These calculated values have been blurred a little, so none is exact.

The free energy of grain boundary segregation for Zr in W at 650 K, according to approximate r2SCAN meta-GGA, is -0.7 eV.
Note on W alloyed with Ca (T = 700 K): free energy of grain boundary segregation with approximate r2SCAN meta-GGA is about -1.43 eV.
The free energy of grain boundary segregation obtained with approximate r2SCAN meta-GGA for Al alloyed with Sc (T = 600 K) is about -0.3 eV.
The approximate r2SCAN meta-GGA number for the free energy of grain boundary segregation of the Sc impurity in HCP Co at T = 850 K is -0.32 eV.
For Ru alloyed with vanadium (T = 800 K), we find the approximate r2SCAN meta-GGA free energy of grain boundary segregation to be about -0.2 eV.
With the approximate r2SCAN meta-GGA functional, the free energy of grain boundary segregation for Ag alloyed with Na (T = 500 K) works out to about -0.35 eV.
The predicted free energy of grain boundary segregation for Sr in Ru at 400 K, using approximate r2SCAN meta-GGA, is -0.78 eV.
